# ML estimates for possibly hypothetical materials (not calculations)

[ML-r²SCAN] Sc2Ru3Ga3 (Pmmm): interband ε2 (1.5 eV) = 24.7
[ML-r²SCAN] Eu2Zr3Co9Ni4Ge10 (R3, #146): interband ε2 (1.5 eV) = 23.1
[ML-r²SCAN] MnBe3Ga12Cu16 (P-3m1): interband ε2 (1.5 eV) = 28.6
[ML-r²SCAN] BaAu3Si (I4mm): interband ε2 (1.5 eV) = 21.2
[ML-r²SCAN] La2Au6GeB (R-3m): interband ε2 (1.5 eV) = 20.9
[ML-r²SCAN] La3Pd3Cu2 (Cm, #8): interband ε2 (1.5 eV) = 21.3
[ML-r²SCAN] HfAl2Ni6Au24 (Amm2, #38): interband ε2 (1.5 eV) = 24.8
[ML-r²SCAN] Sr3Al11 (Immm, #71): interband ε2 (1.5 eV) = 28.1
[ML-r²SCAN] CaSr2Pt2 (P4/mbm, #127): interband ε2 (1.5 eV) = 16.9
[ML-r²SCAN] Y2IrGa3 (Cm, #8): interband ε2 (1.5 eV) = 23.2
[ML-r²SCAN] Rh6ZnAl5 (Immm): interband ε2 (1.5 eV) = 20.7
[ML-r²SCAN] ZrTaIr6 (P4/mmm, #123): interband ε2 (1.5 eV) = 22.5